Estimated by a model fitted to DFT

{"formula": "NiAl(110)–MgSiN2(100) (β-NaFeO2 type) interface", "xc": "surrogate r2SCAN+rVV10", "remark": "this method failed its lab check", "work of separation [J/m²]": 1.81}
{"formula": "Cu(110) on top of Hf5Si3(10-10)", "xc": "surrogate r2SCAN+rVV10", "work of separation [J/m²]": 3.64}
{"formula": "NiCl2(0001) on top of trigonal La2O3(01-11)", "xc": "surrogate r2SCAN+rVV10", "work of separation [J/m²]": 0.39}
{"formula": "Mo2N(100) on top of cubic CdS(100)", "xc": "surrogate r2SCAN+rVV10", "remark": "this method failed a lab check: work of separation", "work of separation [J/m²]": 2.01}
{"formula": "P63/mmc Lu(10-10) on Fm-3m TiN(100)", "xc": "surrogate r2SCAN+rVV10", "work of separation [J/m²]": 2.56}
{"formula": "TiAl3(001) on top of Si(100)", "xc": "surrogate r2SCAN+rVV10", "remark": "this method failed a lab check: work of separation", "work of separation [J/m²]": 3.77}
{"formula": "I-42d CuGaS2(110) on R-3c InF3(10-14)", "xc": "surrogate r2SCAN+rVV10", "work of separation [J/m²]": 1.08}
{"formula": "Cd(0001)–AlF3(01−12) (rhombohedral trifluoride type) interface", "xc": "surrogate r2SCAN+rVV10", "remark": "this method failed a lab check: a work of adhesion's change between two substrates", "work of separation [J/m²]": 0.26}
{"formula": "Ti(10-10) on top of Mo(110)", "xc": "surrogate r2SCAN+rVV10", "work of separation [J/m²]": 5.57}
{"formula": "Fe(110) on Mg-ended MgB2(0001) (aluminium diboride structure)", "xc": "surrogate r2SCAN+rVV10", "remark": "this method has passed no lab check, and failed one on pairs that react", "work of separation [J/m²]": 3.11}
{"formula": "P4/mbm Ta3B2(100) on P63/mmc Mg(0001)", "xc": "surrogate r2SCAN+rVV10", "work of separation [J/m²]": 2.52}
{"formula": "Dy2O3(110) on top of Cu3NbS4(110)", "xc": "surrogate r2SCAN+rVV10", "work of separation [J/m²]": 0.97}
{"formula": "Fm-3m YSb(100) on Cmcm NbB(111)", "xc": "surrogate r2SCAN+rVV10", "work of separation [J/m²]": 2.32}
{"formula": "CaMg2As2(10-11) on top of AgTcO4(101)", "xc": "surrogate r2SCAN+rVV10", "work of separation [J/m²]": 1.09}
{"formula": "YGe3(001) on top of Al(100)", "xc": "surrogate r2SCAN+rVV10", "work of separation [J/m²]": 1.62}
{"formula": "NbB(001) on top of TiSi(110)", "xc": "surrogate r2SCAN+rVV10", "work of separation [J/m²]": 3.64}
{"formula": "CrB4(100) on top of Zr3Si(110)", "xc": "surrogate r2SCAN+rVV10", "work of separation [J/m²]": 5.61}
{"formula": "Pd4S(100) on top of ferroelectric orthorhombic HfO2(210)", "xc": "surrogate r2SCAN+rVV10", "remark": "this method failed a lab check: work of separation", "work of separation [J/m²]": 1.57}
{"formula": "MgTiO3(0001) on top of YAlO3(110)", "xc": "surrogate r2SCAN+rVV10", "work of separation [J/m²]": 1.82}
{"formula": "Sn(101) on top of ThIr5(10-10)", "xc": "surrogate r2SCAN+rVV10", "work of separation [J/m²]": 3.09}
{"formula": "t-ZrO2(100) on top of FeS2(100)", "xc": "surrogate r2SCAN+rVV10", "work of separation [J/m²]": 0.52}
{"formula": "ThN(110) on top of Pd(100)", "xc": "surrogate r2SCAN+rVV10", "work of separation [J/m²]": 3.72}
{"formula": "PtGe2(010) on top of TaN(10-10) (P-62m)", "xc": "surrogate r2SCAN+rVV10", "work of separation [J/m²]": 2.67}
{"formula": "Nb4N5(100) on top of SrHBr(001)", "xc": "surrogate r2SCAN+rVV10", "remark": "this method failed a lab check: work of separation", "work of separation [J/m²]": 0.5}
{"formula": "As2O5(100) on top of RbN3(001)", "xc": "surrogate r2SCAN+rVV10", "work of separation [J/m²]": 1}
{"formula": "SmRh(100) on top of NiF2(100)", "xc": "surrogate r2SCAN+rVV10", "remark": "this method failed a lab check: work of separation", "work of separation [J/m²]": 1.74}
{"formula": "PdTe2(0001) on top of BaB2O4(11-20)", "xc": "surrogate r2SCAN+rVV10", "remark": "this method failed a lab check: work of separation", "work of separation [J/m²]": 0.42}
{"formula": "HfGe2(010) on top of BAs(110)", "xc": "surrogate r2SCAN+rVV10", "remark": "this method failed a lab check: work of separation", "work of separation [J/m²]": 2}
{"formula": "NiB(111) on top of Sc5Ge3(10-10)", "xc": "surrogate r2SCAN+rVV10", "work of separation [J/m²]": 3.17}
{"formula": "WC(10-10) on top of KBiS2(10-14)", "xc": "surrogate r2SCAN+rVV10", "remark": "this method failed a lab check: work of separation", "work of separation [J/m²]": 0.84}
{"formula": "P-43m Cu3NbS4(100) on I4/mmm Sr4As2O(001)", "xc": "surrogate r2SCAN+rVV10", "work of separation [J/m²]": 1.07}
{"formula": "MgGeO3(11-1) on top of BaO2H2(001)", "xc": "surrogate r2SCAN+rVV10", "work of separation [J/m²]": 1.46}